Values estimated by a neural network for known or invented materials (not calculations).

We ran ML-r2SCAN, quasi-harmonic to first order on SrHfV<sub>2</sub>WO<sub>11</sub> (space group Cc) and found that its mean linear thermal expansion coefficient at 300 K from r2SCAN is 6 ppm/K.
When pyrochlore yttrium iridate is calculated with ML-DFT-r2SCAN, the average linear thermal expansion coefficient at 300 K is 7 ppm/K.
When MgNi<sub>4</sub>O<sub>5</sub> (space group P6<sub>3</sub>/mmc) is calculated with ML-r2SCAN+U, the average linear thermal expansion coefficient at 300 K is 10 ppm/K.
When IrVC (space group P3m1) is calculated with ML-r2SCAN, quasi-harmonic to first order, the mean linear thermal expansion coefficient at 300 K from r2SCAN is 6 ppm/K.
We ran ML-r2SCAN, quasi-harmonic to first order on O4Bi3 (space group I-43d) and found that its mean linear thermal expansion coefficient at 300 K from r2SCAN is 17 ppm/K.
We ran ML-r2SCAN+rVV10, quasi-harmonic to first order on RePt (space group P-6m2) and found that its mean linear thermal expansion coefficient at 300 K from r2SCAN is 7 ppm/K.
When TaTiCr<sub>6</sub>B<sub>16</sub> (space group R-3) is calculated with ML-r2SCAN, quasi-harmonic to first order, the mean linear thermal expansion coefficient at 300 K from r2SCAN is 6 ppm/K.
We ran ML-DFT-r2SCAN on calcium titanate (space group P-1) and found that its average linear thermal expansion coefficient at 300 K is 7 ppm/K.
When Be<sub>2</sub>Ag<sub>2</sub>S<sub>5</sub>O<sub>14</sub> (space group Cc) is calculated with ML-r2SCAN, quasi-harmonic to first order, the mean linear thermal expansion coefficient at 300 K from r2SCAN is 14 ppm/K.
When W<sub>4</sub>GaAlC<sub>2</sub> (space group P-6m2) is calculated with ML-r2SCAN, quasi-harmonic to first order, the mean linear thermal expansion coefficient at 300 K from r2SCAN is 7 ppm/K.
We ran ML-r2SCAN, quasi-harmonic to first order on TlReO<sub>3</sub> (space group P-6m2) and found that its mean linear thermal expansion coefficient at 300 K from r2SCAN is 12 ppm/K.
When Ga3Y3O8 (space group Cm) is calculated with ML-r2SCAN, quasi-harmonic to first order, the mean linear thermal expansion coefficient at 300 K from r2SCAN is 7 ppm/K.
We ran ML-r2SCAN, quasi-harmonic to first order on RaCa<sub>7</sub>W<sub>8</sub>O<sub>32</sub> (space group P-4) and found that its mean linear thermal expansion coefficient at 300 K from r2SCAN is 13 ppm/K.
We ran ML-r2SCAN, quasi-harmonic to first order on Sc<sub>2</sub>Ir<sub>3</sub>Al<sub>9</sub> (space group C2/c) and found that its mean linear thermal expansion coefficient at 300 K from r2SCAN is 8 ppm/K.
When Li<sub>4</sub>Ca<sub>3</sub>Ge<sub>2</sub>N<sub>6</sub> (space group P-1) is calculated with ML-r2SCAN, quasi-harmonic to first order, the mean linear thermal expansion coefficient at 300 K from r2SCAN is 13 ppm/K.
When YThSi<sub>2</sub> (space group Cmcm) is calculated with ML-DFT-r2SCAN, the average linear thermal expansion coefficient at 300 K is 9 ppm/K.
We ran ML-r2SCAN, quasi-harmonic to first order on Mg4Nb2InPd7Pt (space group P-1) and found that its mean linear thermal expansion coefficient at 300 K from r2SCAN is 13 ppm/K.
We ran ML-r2SCAN+rVV10, quasi-harmonic to first order on Mg<sub>6</sub>Bi<sub>3</sub>Sb (space group R-3) and found that its mean linear thermal expansion coefficient at 300 K from r2SCAN is 12 ppm/K.
We ran ML-r2SCAN, quasi-harmonic to first order on Y<sub>17</sub>Be<sub>4</sub>Al<sub>6</sub>Ga<sub>10</sub>Co<sub>2</sub> (space group P4mm) and found that its mean linear thermal expansion coefficient at 300 K from r2SCAN is 11 ppm/K.
We ran ML-r2SCAN, quasi-harmonic to first order on LiLuPt3Be13 (space group P3m1) and found that its mean linear thermal expansion coefficient at 300 K from r2SCAN is 10 ppm/K.
When B<sub>4</sub>Ir<sub>2</sub>PdRh (space group P-6m2) is calculated with ML-DFT-r2SCAN, the average linear thermal expansion coefficient at 300 K is 7 ppm/K.
We ran ML-r2SCAN, quasi-harmonic to first order on AlNbO3 (space group C2/m) and found that its mean linear thermal expansion coefficient at 300 K from r2SCAN is 3 ppm/K.
We ran ML-r2SCAN, quasi-harmonic to first order on Ba6Ag5Au (space group Cmmm) and found that its mean linear thermal expansion coefficient at 300 K from r2SCAN is 20 ppm/K.
We ran ML-DFT-r2SCAN on BaCu2Sn2 (space group P4/nmm) and found that its average linear thermal expansion coefficient at 300 K is 17 ppm/K.
When CsGa<sub>9</sub>Sb<sub>4</sub>P<sub>6</sub> (space group C2/c) is calculated with ML-r2SCAN, quasi-harmonic to first order, the mean linear thermal expansion coefficient at 300 K from r2SCAN is 8 ppm/K.
We ran ML-r2SCAN, quasi-harmonic to first order on Sr<sub>2</sub>CoOsO<sub>6</sub> (space group P-1) and found that its mean linear thermal expansion coefficient at 300 K from r2SCAN is 9 ppm/K.
We ran ML-r2SCAN+U on ErSiO<sub>3</sub> (space group Cmcm) and found that its average linear thermal expansion coefficient at 300 K is 5 ppm/K.
When thorium monosulfide (space group P-6m2) is calculated with ML-DFT-r2SCAN, the average linear thermal expansion coefficient at 300 K is 8 ppm/K.
When CeTaN<sub>2</sub> (space group R-3m) is calculated with ML-r2SCAN, quasi-harmonic to first order, the mean linear thermal expansion coefficient at 300 K from r2SCAN is 7 ppm/K.
When CuPtSe2 (space group R-3m) is calculated with ML-r2SCAN+U, the average linear thermal expansion coefficient at 300 K is 10 ppm/K.
We ran ML-r2SCAN+rVV10 on CdSiTe<sub>4</sub>PdAu (space group Cm) and found that its average linear thermal expansion coefficient at 300 K is 9 ppm/K.
We ran ML-r2SCAN+U on carbon monoxide (space group P-62m) and found that its average linear thermal expansion coefficient at 300 K is 21 ppm/K.